Rough figures, taken from calculations and perturbed at random

[approximate HSE06] cubic scandium sesquioxide, Al replacing Sc complexed with Zr replacing Sc: binding energy (energy cost of separating the pair) for Fermi level at the host's own trapped hole's level = -0.33 eV
[approximate HSE06] beta-trisilicon tetranitride, Ge replacing Si complexed with O replacing N (remark: the host may rearrange around Ge_Si–O_N(-3); some electrons of Ge_Si–O_N(-3) may be the host's own; the host may rearrange around O_N(-3); some electrons of O_N(-3) may be the host's own): binding energy (energy cost of separating the pair) for n-type limit, EF = Ec = -0.73 eV
[approximate HSE06] zinc-blende InP (F-43m), P on In's site next to Si on In's site: binding energy (energy cost of separating the pair) for (P_In–Si_In)^••• formed from P_In^•• + Si_In^• = -0.43 eV
[approximate HSE06] zinc-blende GaAs (F-43m), N on As's site next to Te on As's site: binding energy (energy cost of separating the pair) for EF = Ev + Eg/2 = 0.03 eV
[approximate HSE06] o-hafnium(IV) oxide (Pca21, #29), N replacing O complexed with Y replacing Hf (remark: N_O–Y_Hf(+4) has rearranged away from the named sites; N_O–Y_Hf(+4) may not be converged; the host may rearrange around N_O(+5); N_O(+5) may not be converged): binding energy (energy cost of separating the pair) for (N_O–Y_Hf)^•••• formed from N_O^••••• + Y_Hf′ = 0.81 eV
[approximate HSE06] 4H-carborundum (P63mc, #186), Ga replacing Si complexed with Ti replacing Si: binding energy (energy cost of separating the pair) for neutral defects = 0.18 eV
[approximate HSE06] β-gallium sesquioxide, Cl replacing O complexed with Ti replacing Ga: binding energy (energy cost of separating the pair) for (Cl_O–Ti_Ga)^• formed from Cl_O^• + Ti_Ga^× = 0.47 eV
[approximate HSE06] InGaZnO4 (indium gallium zinc oxide) (P2/m, #10), Ga antisite on the Zn site complexed with a Zn antisite on the Ga site, ordered mixed crystal: binding energy (energy cost of separating the pair) for (Ga_Zn–Zn_Ga)^• formed from Ga_Zn^• + Zn_Ga^× = 0.19 eV
[approximate HSE06] hexagonal lanthanum sesquioxide (P-3m1, #164), Hf replacing La complexed with a La-site vacancy (remark: a level of Hf_La(0) may be missing; the host may rearrange around v_La(0)): binding energy (energy cost of separating the pair) for neutral defects = 4.93 eV
[approximate HSE06] cubic yttrium sesquioxide (Ia-3, #206), O-site vacancy complexed with an Y-site vacancy (remark: the host may rearrange around v_O–v_Y(+3); the host may rearrange around v_Y(+1)): binding energy (energy cost of separating the pair) for (V_O–V_Y)^••• formed from V_O^•• + V_Y^• = 1.27 eV
[approximate HSE06] diamond-cubic germanium (Fd-3m, #227), Sn at a substitutional site complexed with an interstitial H atom: binding energy (energy cost of separating the pair) for (Sn_Ge–H_i)′ formed from Sn_Ge^× + H_i′ = -0.1 eV
[approximate HSE06] diamond cubic Si (Fd-3m), C on Si's site next to In on Si's site: binding energy (energy cost of separating the pair) for (C_Si–In_Si)′ formed from C_Si^× + In_Si′ = 0.77 eV
[approximate HSE06] rutile SnO2 (P42/mnm), F on O's site next to N on O's site: binding energy (energy cost of separating the pair) for (F_O–N_O)^× formed from F_O^• + N_O′ = 0.64 eV
[approximate HSE06] zinc-blende boron monoarsenide, As antisite on the B site complexed with an interstitial H atom: binding energy (energy cost of separating the pair) for n-type limit, EF = Ec = 0.35 eV
[approximate HSE06] zinc-blende ZnS (F-43m, #216), Na replacing Zn complexed with an interstitial H atom: binding energy (energy cost of separating the pair) for EF = Ev + Eg/2 = 1.03 eV
[approximate HSE06] HfZrO4 (hafnium zirconate) (Pc, #7), Al replacing Zr complexed with Ta replacing Hf, ordered mixed crystal: binding energy (energy cost of separating the pair) for (Al_Zr–Ta_Hf)′ formed from Al_Zr′ + Ta_Hf^× = -0.12 eV
[approximate HSE06] rock-salt magnesium monoxide, Na replacing Mg complexed with Na replacing Mg: binding energy (energy cost of separating the pair) for (Na_Mg–Na_Mg)^× formed from Na_Mg^× + Na_Mg^× = 0.52 eV
[approximate HSE06] HfSiO4 (hafnium(IV) silicate) (I41/amd, #141), Al replacing Si complexed with Al replacing Si (remark: the host may rearrange around Al_Si–Al_Si(+2)): binding energy (energy cost of separating the pair) for (Al_Si–Al_Si)^•• formed from Al_Si^• + Al_Si^• = 0.73 eV
[approximate HSE06] wurtzite AlN (P63mc), Ga on Al's site next to a vacancy of N: binding energy (energy cost of separating the pair) for (Ga_Al–V_N)′′ formed from Ga_Al^× + V_N′′ = 1.08 eV
[approximate HSE06] sinoite (disilicon dinitride oxide), B replacing Si complexed with P replacing Si: binding energy (energy cost of separating the pair) for EF = Ev + Eg/2 = 1.23 eV
[approximate HSE06] alpha-aluminum(III) oxide, C replacing Al complexed with Ge replacing Al: binding energy (energy cost of separating the pair) for (C_Al–Ge_Al)^• formed from C_Al^× + Ge_Al^• = 0.99 eV
[approximate HSE06] tungstenite (tungsten(IV) sulfide) (P63/mmc, #194), Ta replacing W complexed with an interstitial H atom: binding energy (energy cost of separating the pair) for neutral defects = 1.46 eV
[approximate HSE06] cubic cadmium(II) telluride, Na replacing Cd complexed with P replacing Te: binding energy (energy cost of separating the pair) for (Na_Cd–P_Te)′ formed from Na_Cd′ + P_Te′ + h⁺ = 0.02 eV
[approximate HSE06] m-zirconium(IV) oxide, Cl replacing O complexed with La replacing Zr: binding energy (energy cost of separating the pair) for neutral defects = 5.15 eV
[approximate HSE06] quartz (silicon(IV) oxide) (P3221, #154), N replacing O complexed with N replacing O (remark: the host may rearrange around N_O–N_O(+2)): binding energy (energy cost of separating the pair) for (N_O–N_O)^•• formed from N_O^• + N_O^• = 1.45 eV
[approximate HSE06] CuAu-I ordered InGaAs2 (P-4m2), Si on Ga's site next to a vacancy of As, an ordered alloy: binding energy (energy cost of separating the pair) for neutral defects = -0.02 eV
[approximate HSE06] rhombohedral LaAlO3 (R-3c), Mg on Al's site next to N on O's site (remark: Mg_Al–N_O(+1) has rearranged away from the named sites; the host may rearrange around Mg_Al–N_O(+1); the host may rearrange around N_O(+2)): binding energy (energy cost of separating the pair) for (Mg_Al–N_O)^• formed from Mg_Al′ + N_O^•• = 0.27 eV
[approximate HSE06] alpha-gallium mononitride, C replacing N complexed with P replacing N: binding energy (energy cost of separating the pair) for (C_N–P_N)^× formed from C_N^× + P_N^× = 0.5 eV
[approximate HSE06] h-boron nitride, C replacing N complexed with a B-site vacancy (remark: C_N–v_B can rearrange into a lower defect; v_B can rearrange into a lower defect): binding energy (energy cost of separating the pair) for (C_N–V_B)′′ formed from C_N′ + V_B′ = 0.53 eV